## Y2NbO5 in Pnma, No. 62, V_O
ML-HSE06 hybrid DFT results
remark: further charges may be stable
transition level above valence band (+1/0): 0.97 eV